{"formula": "Er₂Ag₃RuO₆", "sg": "C2/m", "xc": "ML-r2SCAN", "conduction-band effective mass [m_0]": 6.7}
{"formula": "BaTa₅Ni₃", "sg": "C2/m", "case": "pair of Ta_Ni and Ni_Ta antisite defects, charge: 0", "xc": "ML-r2SCAN", "formation energy of a pair of neighbouring anti-site defects [eV]": 1.68}
{"formula": "Bi2Ti4O11", "sg": "P21", "xc": "ML-HSE06, on the structure from r²SCAN", "electronic contribution to the relative permittivity at the HSE06 level": 5.51}
{"formula": "CuBiTe₂", "sg": "Pnma", "xc": "ML-r²SCAN+rVV10", "hole mass [m_0]": 0.74}
{"formula": "ZnSnWO₆", "sg": "Pbcn", "case": "at 300 kelvin", "xc": "ML-r2SCAN", "lattice contribution to thermal conductivity in the isotopically pure limit [W/m-K]": 4.0}
{"formula": "film of cubic C(110) on tetragonal Sm₂O₂Te(103)", "xc": "ML-r²SCAN+rVV10", "remark": "this method failed a lab check", "work of separation [J m⁻²]": 1.33}
{"formula": "bilayer ZnCu3Cl2(OH)6", "xc": "ML-r²SCAN+rVV10", "remark": "this method failed a lab check", "work of separation [J m⁻²]": 0.739}
{"formula": "wurtz-stannite Ag₂CdSnS₄", "case": "point defect V_Ag", "xc": "ML-r²SCAN with HSE06 band edges", "remark": "further charges may be stable", "(+1/0) thermodynamic transition level above the valence band edge [eV]": 0.02}
{"formula": "Mn₉Al₃CoBi₃", "sg": "P6̄m2", "xc": "ML-PBEsol", "resistivity ρ at 300 K [μΩ·cm]": 94}
{"formula": "KNaGeH₃CF₃", "sg": "P1̄", "case": "at 300 kelvin", "xc": "ML-r2SCAN", "lattice contribution to thermal conductivity in the isotopically pure limit [W/m-K]": 1.08}
{"formula": "amorphous La46Mg29W21Ti4 oxide", "xc": "ML-r²SCAN+rVV10", "remark": "a learned potential made the glass", "density [g cm⁻³]": 5.91}
{"formula": "film of D0a TaNi₃(010) on cubic Li₂Se(110), coincidence cell 2", "xc": "ML-r²SCAN+rVV10", "remark": "this method failed a lab check", "work of separation [J m⁻²]": 1.68}
{"formula": "CaSnO₃/PbZr₀.₅Hf₀.₅O₃ heterojunction, coherently strained to (001)-oriented GdScO₃", "xc": "an ML model of a dielectric-dependent hybrid + spin-orbit coupling", "remark": "this method failed a lab check", "ΔE_c (PbZr₀.₅Hf₀.₅O₃ relative to CaSnO₃) [eV]": -0.24}
{"formula": "InGaP (In content 25%)/AlAsSb (Sb content 12.5%) heterojunction, coherently strained to (001)-oriented InP", "xc": "ML-HSE06 + spin-orbit coupling", "remark": "this method failed a lab check", "ΔE_c (AlAs₀.₈₇₅Sb₀.₁₂₅ relative to In₀.₂₅Ga₀.₇₅P) [eV]": 0.14}
{"formula": "(112̄0) ZnSe surface", "sg": "P3m1", "case": "from the bulk band edges", "xc": "ML-HSE06", "ionization potential (IP) [eV]": 6.24}
{"formula": "ordered Ta₀.₇₅Nb₀.₂₅Se₂ICl", "sg": "Pc", "xc": "ML-r²SCAN+rVV10", "hole mass [m_0]": 3.13}
{"formula": "β-In0.25Ga1.75O3/β-AlGaO3 on β-Al0.25Ga1.75O3(−201)", "xc": "an ML model of a dielectric-dependent hybrid + spin-orbit coupling", "remark": "this method failed a lab check", "ΔE_v (β-In₀.₂₅Ga₁.₇₅O₃ relative to β-AlGaO₃) [eV]": 0.33}
{"formula": "Cu2HgSiS4", "sg": "Pmn21", "case": "Tm on Hg's site", "xc": "ML-HSE06", "remark": "further charges may be stable; 4f levels left out", "(+1/0) thermodynamic transition level above the valence band edge [eV]": 1.59}
{"formula": "InGaSb (In content 50%)/InGaAs (In content 62.5%) heterojunction, coherently strained to (001)-oriented GaSb", "xc": "ML-HSE06 + spin-orbit coupling", "remark": "this method failed a lab check", "ΔE_v (In₀.₅Ga₀.₅Sb relative to In₀.₆₂₅Ga₀.₃₇₅As) [eV]": 0.60}
{"formula": "perovskite Ti₃AlC(100) contact on orthorhombic MgSiN₂(100)", "xc": "ML-r²SCAN+rVV10 with HSE06 band edges", "remark": "this method failed a lab check", "Schottky barrier to the conduction band [eV]": 2.52}
{"formula": "Pnma Bi2S3(100) on Fm-3m Na2Te(111)", "xc": "ML-r²SCAN+rVV10", "remark": "this method failed a lab check", "work of separation [J m⁻²]": 0.29}
{"formula": "Zr₂Pt₂GaSb", "sg": "I4̄2d", "case": "point defect V_Sb", "xc": "ML-DD-RSH-CAM", "remark": "further charges may be stable", "acceptor ionization energy (0/-1) [eV]": 0.79}
{"formula": "Dy₂OS₂", "sg": "P2₁/c", "case": "point defect Hf_Dy", "xc": "ML-r²SCAN with HSE06 band edges", "remark": "further charges may be stable; 4f levels left out", "acceptor ionization energy (0/-1) [eV]": 3.34}
{"formula": "Pb(001)/fluorite-structured BaF₂(110) interface", "xc": "ML-r²SCAN+rVV10 with HSE06 band edges", "Schottky barrier to the conduction band [eV]": 4.00}
{"formula": "YCuSe2", "sg": "P21/c", "case": "N on Se's site", "xc": "ML-HSE06", "remark": "further charges may be stable", "acceptor ionization energy (0/-1) [eV]": 0.00}
{"formula": "cubic NaCl(110)/cubic CsBr(110)", "xc": "ML-r²SCAN+rVV10 with HSE06 band edges", "ΔE_v (NaCl relative to CsBr) [eV]": -1.02}
{"formula": "melt-quenched amorphous Sb₀.₆₄Se₀.₂₅Te₀.₁₁", "xc": "ML-r²SCAN with HSE06's shift", "remark": "a learned potential made the glass; this method failed a lab check", "predicted Tauc optical gap [eV]": 0.38}
{"formula": "TaNi₂Ga contact on AlSb(001)", "xc": "ML-r²SCAN with HSE06 band edges", "remark": "this method failed a lab check", "Schottky barrier to the conduction band [eV]": 0.96}
{"formula": "double perovskite Cs₂NaTbCl₆", "xc": "ML-HSE06", "remark": "4f levels left out", "predicted energy gap [eV]": 6.62}
{"formula": "LiPtGe", "sg": "P6₃/mmc", "xc": "ML-r2SCAN", "K_0 [GPa]": 114}
{"formula": "InTaO₄", "sg": "P2/c", "case": "pair of In_Ta and Ta_In antisite defects, charge: 0", "xc": "ML-r2SCAN", "formation energy of a pair of neighbouring anti-site defects [eV]": 1.47}
{"formula": "Cu", "case": "dilute limit of Sn doping", "xc": "ML-r2SCAN", "enthalpy of dissolution of the solute from its elemental form [eV]": 0.53}